All values below are estimates from a machine-learned model of what the named method would give, not calculations or measurements. Some random noise has been added.

The short answer is that the surrogate HSE06 complex binding energy (sum of the two neutral formation energies minus that of the neutral pair) for an empty Zr lattice site and substitutional Ga on the Zr site in adjacent positions in the ZrSiO4 (I41/amd) lattice is -0.03 eV.
Property: pair binding energy (neutral charge states, negative if unbound); system: the nearest-neighbour pair of Na at a site normally held by Si and a vacant N site in Si3N4; surrogate HSE06 value: about 6.1 eV.
Here the pair binding energy for N at a site normally held by Te paired with Sr on the Cd sublattice at nearest-neighbour distance in zinc-blende CdTe (remark: all defects neutral) is given by surrogate HSE06 as 1.0 eV.
Estimated pair binding energy (neutral charge states, negative if unbound) for a complex of one Mn atom in place of a host Si atom and a single O interstitial at nearest-neighbour separation in 4H-SiC (surrogate HSE06): 1.1 eV.
The value we adopt for the surrogate HSE06 binding energy (energy released when two neutral defects form a neutral pair) of the As-on-Sb substitution and a single Ge atom replacing Ga side by side in GaSb is 0.36 eV.
Within the surrogate HSE06 approximation, the defect binding energy (pair and separate parts all uncharged, positive means bound) for one Pt atom in an interstitial position and the S_O substitutional defect in adjacent positions in the In2O3 lattice takes the value 0.7 eV.
For the O_i defect adjacent to Ta on the Ge sublattice in quartz-type GeO2 (remark: all defects neutral), surrogate HSE06 gives the defect-defect binding energy as 3.1 eV.
For the Ga vacancy directly beside the Zr-on-Ga substitution in GaP, the association energy (energy released on pairing, with all species neutral) at the surrogate HSE06 level of theory is about 2.05 eV.
Next is monolayer MoSe2 with an adsorbed Pd atom sitting right next to the Ta adatom, where surrogate HSE06 puts the complex binding energy (sum of the two neutral formation energies minus that of the neutral pair) at 2.16 eV.
Density functional theory with surrogate HSE06 puts the pair stabilization energy (energy saved by combining two neutral defects into a neutral complex) for substitutional Cr on the In site as a nearest neighbour of Cl on the O sublattice in In2O3 at -0.1 eV.
